Surrogate-model predictions for materials that may not exist (not first-principles results)

Calculations on the rock salt-type ZrN(110)–Pt(001) interface with ML-r²SCAN+rVV10 (remark: this method failed a lab check) yield a contact angle θ of 43 deg. With ML-r²SCAN+rVV10, we obtain for LiGaSb4P6O24 (P21/c) an estimated direct band gap of 3.88 eV. With ML-r²SCAN+U and HSE06, we obtain for rhombohedral NiGeO3 (R-3c, no. 167) an intensity of the strongest IR band of 1076 km/mol. Calculations on the In2O3(11−20) (corundum type)–Ca(001) interface with ML-r²SCAN+rVV10 (remark: this method failed a lab check) yield a contact angle θ of 0 deg. Calculations on orthorhombic RuNi (Pmma, no. 51) with ML-r2SCAN yield a width of the largest phonon bandgap of 0 cm^-1. Calculations on orthorhombic Pd24Ni3CuCr6Mn2 (Fmmm, no. 69) with ML-r2SCAN yield a 12 component of the elastic stiffness tensor in Voigt notation of 139 GPa. Calculations on the triclinic Ti11BaO20 (10-2) surface (P-1, no. 2) with ML-r²SCAN+U yield an energy of occupied surface states above the valence band maximum of 0.179 eV. Calculations on tetragonal Ga2Si3Sn4Ge3 (P-4m2, no. 115) with ML-r2SCAN yield a spectral reflectance R(λ) at 550 nm of 44.1 %. Calculations on triclinic YAsSe4 (P-1, no. 2) with ML-r²SCAN+SOC yield a valence-band spin splitting of 0.00 meV. With ML-r2SCAN, we obtain for tetragonal GaRh2V (P4/mmm, no. 123) a longitudinal wave speed cL of 6.02 km/s. Calculations on monoclinic TiPd2Se6 (C2/m, no. 12) with ML-r²SCAN+rVV10 yield a 11 component of the elastic stiffness tensor in Voigt notation of 35 GPa. Calculations on hexagonal PtSb(10-10) on top of trigonal BaMg2Bi2(0001) with ML-r²SCAN+rVV10 yield a shortest film–substrate distance of 2.71 Å. With ML-r²SCAN+rVV10 shifted to the HSE06 gap, we obtain for O15H12N4Te (P-1) an estimated absorption onset relative to the band gap of 0.086 eV. Calculations on orthorhombic BPS4 (I222, no. 23) with ML-r²SCAN+rVV10 yield a width of the largest phonon bandgap of 68 cm^-1. Calculations on orthorhombic CaGeF6 (Pbcm, no. 57) (absolute temperature 300 K) with ML-r2SCAN yield a heat-capacity-weighted anharmonic phonon linewidth as a percentage of frequency of 4.77. Calculations on orthorhombic RhVNbY6 (Immm, no. 71) with ML-r2SCAN yield an interband part of Im ε(ω) at a photon energy of 3 eV of 12.2.